Estimates, from a fitted model

Columns: ML-estimated Debye temperature [K]; ML-estimated highest zone-centre phonon frequency [cm⁻¹]; ML-estimated mean atomic volume [Å³]; ML-estimated bulk modulus [GPa]
LaNiN$_2$ 407 719 13.28 140
Cs$_{20}$Si$_3$Ge$_8$O$_{12}$ 147 683 31.1 19
Ca0.7Ba0.3K1.86P2 265 376 29.3 27
Pb$_3$W$_4$S$_{11}$ 206 436 21.0 53
Ba$_2$CsMoO$_6$ 229 871 18.37 56
DyAl5Mg3 422 335 20.0 66
MgAg$_2$GeTe$_4$ 170 267 30.7 39
Sm$_2$Mn$_2$O$_7$ 528 680 11.45 200
SmSH$_5$C$_4$N$_2$O$_7$ 340 3065 10.41 34
AlRu$_2$ 420 340 13.68 230
LiCuSnTe3 183 313 28.9 33
As$_4$Pt$_3$Te$_{16}$ 181 204 27.6 40
B$_2$Mo$_5$O 496 637 11.76 300
Nb$_3$NiC$_2$ 487 660 12.46 240
Mn$_2$SnPd$_{0.2}$Rh$_{0.8}$ 286 240 15.91 110
LuAg 214 109 22.1 80
WO$_{2.63}$F$_{0.37}$ 357 1066 13.00 120
CaZn3Ru4O12 503 684 10.50 210
AgSe$_2$ 186 234 22.7 56
NbSeO 259 602 17.51 60
CaFe$_2$Se$_3$ (No. 62) 220 284 22.0 40
BaZnP 280 287 26.1 51
Ir0.455Rh0.455Se2 254 267 18.71 120
DyMnAl (No. 62) 298 304 20.1 74
Sr6Ti10Ag9Sn3O22 353 634 14.17 110
Nb$_{0.62}$Rh$_{1.38}$ 402 257 14.77 260
LiYGe 393 326 20.2 64
Tb$_2$Nb$_5$In$_2$Mo$_2$Pd$_4$ 265 260 18.16 150
YSiNi$_2$C 441 683 13.29 160
Y$_3$BeGe$_3$Pd$_8$ 263 351 16.67 130
Nb$_2$V$_2$C$_3$ 632 713 11.21 240
BNiSi 573 652 10.18 200